Estimates, from a fitted model

For each compound: ML-estimated hardness [HV]; ML-estimated melting temperature [K]
Pt0.4Rh0.6: 105, 2060
V0.6Nb0.4C0.88: 2434, 2935
V2Sc: 329, 1597
Sc1.2Yb0.8Si2O7: 1091, 2157
Cu1.65Pd0.35: 301, 1249
MnO3Os: 1024, 1622
CeEuCuTe3: 170, 1404
Rb6Cl4Te: 39.8, 961
Ti0.68Sn1.32O4: 1092, 1944
LaCs3Sc3AuO9: 670, 1624
V3.63Ge0.37 [Pm-3n]: 752, 1902
GeB2W5: 1870, 2577
Y0.57Er0.43C0.99: 692, 2226
YSi0.9405Ge0.0495: 680, 2036
BaCuS3O: 237, 1001
Ta4GaN3 [P63/mmc]: 689, 2313